Ag<sub>2</sub>MoO<sub>4</sub>(111) contacted by RuO<sub>2</sub>(100) | ML-r2SCAN+rVV10 with HSE06 band edges (remark: this method failed a lab check) | Φ<sub>Bn</sub>: 2.34 eV
MgCl<sub>2</sub>(0001) contacted by Pb(111) | ML-r2SCAN+rVV10 with HSE06 band edges (remark: this method failed a lab check) | Φ<sub>Bn</sub>: 1.61 eV
InGaSb<sub>2</sub>(100) [zincblende (110)] contacted by TaO<sub>2</sub>(100) | ML-r2SCAN+rVV10 with HSE06 band edges (remark: this method failed a lab check) | Φ<sub>Bn</sub>: -0.03 eV
KSmS<sub>2</sub>(10-14) contacted by Rh(110) | ML-r2SCAN+rVV10 with HSE06 band edges (remark: this method failed a lab check; 4f levels left out) | Φ<sub>Bn</sub>: 0.95 eV
ε-GaSe(0001) contacted by Pd<sub>3</sub>B(001) | ML-r2SCAN+rVV10 with HSE06 band edges (remark: this method failed a lab check) | Φ<sub>Bn</sub>: 0.56 eV
Fd-3m NdMg2(111) on F-43m GaSb(110) | ML-r2SCAN+rVV10 with HSE06 band edges (remark: this method failed a lab check; 4f levels left out) | Φ<sub>Bn</sub>: 0.45 eV
RbF(100) contacted by Ag(100), fit 2 | ML-r2SCAN+rVV10 with HSE06 band edges (remark: this method failed a lab check) | Φ<sub>Bn</sub>: 3.30 eV
SrTiO<sub>3</sub>(100) contacted by Ti(10-10) | ML-r2SCAN+rVV10 with HSE06 band edges (remark: this method failed a lab check) | Φ<sub>Bn</sub>: 0.21 eV
P-62m TaN(11-20) on Fm-3m ZrO2(111) | ML-r2SCAN+rVV10 with HSE06 band edges (remark: this method failed a lab check) | Φ<sub>Bn</sub>: 2.07 eV
BaMg<sub>2</sub>Bi<sub>2</sub>(0001) contacted by NbGa<sub>3</sub>(101) | ML-r2SCAN+rVV10 with HSE06 band edges (remark: this method failed a lab check) | Φ<sub>Bn</sub>: 0.39 eV
SrV<sub>2</sub>O<sub>6</sub>(101) contacted by IrO<sub>2</sub>(100) | ML-r2SCAN+rVV10 with HSE06 band edges (remark: this method failed a lab check) | Φ<sub>Bn</sub>: 1.18 eV
Zn<sub>2</sub>PN<sub>3</sub>(100) contacted by Sc<sub>5</sub>Si<sub>3</sub>(10-10), fit 2 | ML-r2SCAN+rVV10 with HSE06 band edges (remark: this method failed a lab check) | Φ<sub>Bn</sub>: 1.75 eV
SiO<sub>2</sub>(001) [P4<sub>1</sub>2<sub>1</sub>2] contacted by CuAl<sub>2</sub>(110) | ML-r2SCAN+rVV10 with HSE06 band edges (remark: this method failed a lab check) | Φ<sub>Bn</sub>: 2.93 eV
P-3m1 PtSe2(0001) on P4mm BaTiO3(100) | ML-r2SCAN+rVV10 with HSE06 band edges (remark: this method failed a lab check) | Φ<sub>Bn</sub>: 1.21 eV
InGaP<sub>2</sub>(112) [zincblende (110)] contacted by TaN(10-11) [P-6m2] | ML-r2SCAN+rVV10 with HSE06 band edges (remark: this method failed a lab check) | Φ<sub>Bn</sub>: 0.90 eV
Sc<sub>2</sub>O<sub>3</sub>(110) contacted by YbIn(110) | ML-r2SCAN+rVV10 with HSE06 band edges (remark: this method failed a lab check) | Φ<sub>Bn</sub>: 1.15 eV
rhombohedral LaAlO<sub>3</sub>(11-20) contacted by B<sub>13</sub>C<sub>2</sub>(01-12) | ML-r2SCAN+rVV10 with HSE06 band edges (remark: this method failed a lab check) | Φ<sub>Bn</sub>: 1.26 eV
Fm-3m Ir(111) on I4/mmm Ba2ZrS4(001) | ML-r2SCAN+rVV10 with HSE06 band edges (remark: this method failed a lab check) | Φ<sub>Bn</sub>: -0.64 eV
AlP(100) contacted by BaPd(010) | ML-r2SCAN+rVV10 with HSE06 band edges (remark: this method failed a lab check) | Φ<sub>Bn</sub>: 0.64 eV
Sr<sub>2</sub>NBr(0001) contacted by Ru(0001), fit 3 | ML-r2SCAN+rVV10 with HSE06 band edges (remark: this method failed a lab check) | Φ<sub>Bn</sub>: 1.34 eV
CdGeAs<sub>2</sub>(101) contacted by Mo<sub>2</sub>N(101) | ML-r2SCAN+rVV10 with HSE06 band edges (remark: this method failed a lab check) | Φ<sub>Bn</sub>: 0.22 eV
TiO<sub>2</sub>(100) [P4<sub>2</sub>/mnm] contacted by NiAl(110) | ML-r2SCAN+rVV10 with HSE06 band edges (remark: this method failed a lab check) | Φ<sub>Bn</sub>: 0.47 eV
LiBr(100) contacted by Ag<sub>2</sub>F(01-11), fit 2 | ML-r2SCAN+rVV10 with HSE06 band edges (remark: this method failed a lab check) | Φ<sub>Bn</sub>: 3.72 eV
cubic La<sub>2</sub>O<sub>3</sub>(110) contacted by SrTl(110) | ML-r2SCAN+rVV10 with HSE06 band edges (remark: this method failed a lab check) | Φ<sub>Bn</sub>: 0.96 eV